formula; symmetry; theory; second-order elastic constant C12 [GPa]
Cu2Ga2SSe3; #5; ML-r2SCAN meta-GGA; 59
Ba4AuMg3 intermetallic; #47; ML-r2SCAN meta-GGA; 15
Co3Cu intermetallic; #65; ML-r2SCAN meta-GGA; 162
Pt2RhGe; Cm; ML-r2SCAN meta-GGA; 191
magnesium scandium telluride (MgSc2Te4); #63; ML-r2SCAN+rVV10; 32
LaHfO2N; I212121; ML-r2SCAN meta-GGA; 117
CaAgGa2Zn2 intermetallic; #164; ML-r2SCAN meta-GGA; 50
NbNi3Ir10Pt4 intermetallic; #65; ML-r2SCAN meta-GGA; 228
As3BeGe4Ta4; #6; ML-r2SCAN meta-GGA; 100
MgCa3Al2 intermetallic; #26; ML-r2SCAN meta-GGA; 22
NiPt2Ga2 intermetallic; #164; ML-r2SCAN meta-GGA; 157
TiBe2 intermetallic; #191; ML-r2SCAN+rVV10; 32
Lu23O48SbSr12; #8; ML-r2SCAN meta-GGA; 86
Ga5O12Tb3 garnet; -; ML-r2SCAN meta-GGA; 117
palladium gold germanide (Pd4Au3Ge); #123; ML-r2SCAN meta-GGA; 128
strontium indium titanium oxide (SrIn2Ti2O8); #147; ML-r2SCAN meta-GGA; 79
Y6NiTe5; C2/m; ML-r2SCAN meta-GGA; 29
ErVC2; R-3m; ML-r2SCAN meta-GGA; 111
As2C2Mo3Ta; #38; ML-r2SCAN meta-GGA; 154
GeAsS; Pnna; ML-r2SCAN+rVV10; 23
rubidium sodium gallium hydride (Rb7NaGa7H29); #4; ML-r2SCAN meta-GGA; 5
Ag2Al4Mg12Mn3Y6; #12; ML-r2SCAN meta-GGA; 35
Nd2O9Se3; #2; ML-r2SCAN meta-GGA; 27
sodium titanium vanadium oxide (NaTiVO5); #159; ML-r2SCAN meta-GGA; 74